Read every value below as a machine-learned estimate of what the stated method would give, not as a calculation or measurement. Some random noise has been added.

In the ML-predicted r2SCAN meta-GGA description of substitutional S on the Si site in the interfacial region of a-SnO2/Si (001) (remark: an idealized interface; a learned potential made the glass), the dopant segregation energy (best interface site relative to the semiconductor interior, negative if the interface is preferred) is -1.6 eV.
The ML-predicted r2SCAN meta-GGA number for the segregation energy (dopant energy at the best interface site minus that inside the semiconductor) of interstitial vanadium at the buried interface of ZrPt3-covered Si (111) (remark: an idealized interface) is -1.9 eV.
Evaluating the segregation energy per atom (most stable interface position minus a position inside the semiconductor) for an extra Zn atom between lattice sites at the buried interface of In (body-centred tetragonal)-covered Si (110) (remark: an idealized interface) with ML-predicted r2SCAN meta-GGA gives -2.04 eV.
Turning to an interstitial Au atom at the buried interface of LaSi (FeB type)-covered SiGe (001) (remark: an idealized interface), the ML-predicted r2SCAN meta-GGA best-site segregation energy (interface minus semiconductor interior) amounts to -2.5 eV.
Estimated segregation energy per atom (most stable interface position minus a position inside the semiconductor) for a substitutional Mg atom where BaSi meets Si (001) (remark: an idealized interface) (ML-predicted r2SCAN meta-GGA): about -2.8 eV.
ML-predicted r2SCAN meta-GGA puts the dopant segregation energy (best interface site relative to the semiconductor interior, negative if the interface is preferred) for substitutional Al on the Si site at the interface between a-In0.8Nb0.2O1.7 and Si (001) (remark: an idealized interface; a learned potential made the glass) at -1.3 eV.
Applied to a single Fe interstitial at the boundary between Si (001) and a film of CaAl2 (remark: an idealized interface), ML-predicted r2SCAN meta-GGA gives the best-site segregation energy as -1.6 eV.
